# Values estimated by a neural network (not first-principles results)

| formula | symmetry | functional | remark | result |
|---|---|---|---|---|
| Pm-3m KHgF3(100) on P-3m1 Nd2O3(0001) | - | ML-r2SCAN+rVV10 | this method failed a lab check | separation work 1.53 J/m^2 |
| amorphous Hf-Ti-Bi-O (cation ratio Hf:Ti:Bi = 51:38:11) | - | ML-r2SCAN+rVV10 | a learned potential made the glass | density 7.48 g/cm3 |
| SrNaSb | P63/mmc | ML-r2SCAN | - | εs 18.0 |
| K(110) on KCl(110) (rock salt structure) | - | ML-r2SCAN+rVV10 with HSE06 band edges | - | n-type barrier height 0.91 eV |